Learned estimates of DFT results (not first-principles results):

With ML-r2SCAN+U, we obtain for SrCeGaCuO4 [C2/m] a CBM effective mass of 2.40 m0. Calculations on bromine incorporated on the oxygen sublattice (BrO) in monoclinic MgMoO4 [C2/m] with ML-r2SCAN with HSE06 band edges (remark: further charges may be stable) yield a (1+/0) level relative to the valence band maximum of 3.35 eV. Calculations on Zr8SbN5 [I4/mmm] with ML-r2SCAN yield a formation energy per atom of -1.47 eV atom⁻¹. Calculations on Sr0.5Pb0.5TiO3/KNbO3 on BaSn0.25Ti0.75O3(001) with an ML model of a dielectric-dependent hybrid with spin–orbit coupling (remark: this method failed a lab check) yield a conduction band step from Sr0.5Pb0.5TiO3 to KNbO3 of -0.57 eV. Calculations on monoclinic Sr3Hf3Ag3SF19 [Cm] with ML-r2SCAN yield an electronic contribution to the dielectric constant of 2.61. Calculations on single-layer SnS contacted by RhTe2 with ML-r2SCAN+rVV10 yield a work of separation without relaxation of 0.40 J/m2. With ML-r2SCAN, we obtain for the (110) surface of BaSn6N8 [Imm2] (from the bulk band edges) an ionization potential of 4.40 eV. With ML-r2SCAN+rVV10 with HSE06 band edges, we obtain for Na(110) on Li2SiO3(100) (lithium metasilicate structure) an n-type SBH of 1.69 eV.